tetragonal CoHO$_2$ (No. 139) was studied in ML-r²SCAN+U, where its bulk elastic modulus equals 151 GPa. Migration of the F interstitial in orthorhombic Cs$_2$F$_3$HMg (No. 71) (ion charge: -1, path: the easiest) was studied in ML-r²SCAN on a learned potential's paths, where its E$_{mig}$ equals 0.31 eV. Within ML-r²SCAN+rVV10, cubic S$_8$Te$_3$ZnZr$_6$ (No. 215) (remark: without LO-TO splitting) is found to have a highest optical phonon frequency at Γ of 346 cm-1. Within ML-r²SCAN with HSE06's shift, a-(Ge$_{0.45}$Hf$_{0.38}$Si$_{0.17}$)O$_2$ (remark: a learned potential made the glass; this method failed a lab check) is found to have a predicted Tauc optical gap of 5.25 eV. LaSi2 on GaN(0001) was studied in ML-r²SCAN, where its interfacial energy σ equals 0.67 J/m^2. Within ML-r²SCAN, Sn2CrCo (Fm-3m) is found to have an E$_f$ of 0.23 eV/atom. Within ML-r²SCAN, tetragonal MgZn$_2$CrN$_4$ (magnesium zinc chromium nitride) (No. 121) is found to have a predicted band-gap energy of 1.20 eV. Nb3La on amorphous SiO2 was studied in ML-r²SCAN (remark: a learned potential made the glass), where its unrelaxed W$_{sep}$ equals 2.09 J/m^2. the GaSb/In$_x$Ga$_{1-x}$Sb (x = 0.25) heterojunction on a (001) In$_{0.375}$Ga$_{0.625}$As substrate was studied in ML-HSE06 + spin-orbit coupling (remark: this method failed a lab check), where its hole barrier from GaSb into In$_{0.25}$Ga$_{0.75}$Sb equals -0.10 eV. Within ML-r²SCAN+rVV10, P4/mmm PdHg(110) on Fm-3m Au(111) (remark: this method failed a lab check) is found to have a separation work of 2.14 J/m^2. a-Al$_{26.8}$Ba$_{11.3}$La$_{8.9}$O$_{29.1}$N$_{23.8}$ was studied in ML-r²SCAN with HSE06's shift (remark: a learned potential made the glass; this method failed a lab check), where its predicted Tauc optical gap equals 3.35 eV. Vacancy-mediated O self-diffusion in monoclinic Be$_7$AuO$_{16}$ (beryllium gold oxide) (No. 15) (ion charge: -2, path: the easiest) was studied in ML-r²SCAN+U on a learned potential's paths, where its E$_{mig}$ equals 1.35 eV. The (110) facet of tetragonal Bi$_5$B$_4$ (bismuth boride) (No. 87) was studied in ML-r²SCAN, where its DFT-r2SCAN H$_2$O adsorption energy equals -0.30 eV. The (011) facet of triclinic GeH$_2$IK$_3$O$_3$ (No. 2) (from the bulk band edges) was studied in ML-HSE06, where its VBM depth below vacuum equals 5.29 eV. amorphous zinc germanium tungsten aluminum oxide (Zn$_{0.48}$Ge$_{0.29}$W$_{0.19}$Al$_{0.04}$O$_{1.69}$) was studied in ML-r²SCAN+rVV10 (remark: a learned potential made the glass), where its formation energy equals -1.88 eV/atom. Within ML-r²SCAN+rVV10, Rh(111) on top of HfN(110) (remark: this method failed a lab check) is found to have an ideal work of separation (W$_{sep}$) of 4.51 J/m^2.